Compound	Space group	Functional	Result
Ru(0001) on an YF₃(111) substrate	-	ML-r2SCAN+rVV10 with HSE06 band edges	n-type Schottky barrier 4.17 eV
RuPd₂	R-3m	ML-r2SCAN	average linear thermal expansion coefficient at 300 K 10.7 ×10⁻⁶ K⁻¹